{"formula": "62ZrO2-19GeO2-19TiO2 glass (mol%)", "xc": "ML-r2SCAN+rVV10", "remark": "a learned potential made the glass", "gravimetric density [g cm⁻³]": 5.0}
{"formula": "Os(0001)/1L-PtTe2 junction", "xc": "ML-r2SCAN+rVV10 with HSE06 band edges", "remark": "this method failed a lab check", "n-type barrier height [eV]": 1.0}
{"formula": "cubic AuNi4S8", "sg": "F-43m", "xc": "ML-r2SCAN", "plasma energy [eV]": 2.4}
{"formula": "Ba2MgWO6(100) [Fm-3m]/BaSnO3(110) [Pm-3m] stack", "xc": "ML-r2SCAN+rVV10 with HSE06 band edges", "valence band step from BaSnO3 to Ba2MgWO6 [eV]": 0.3}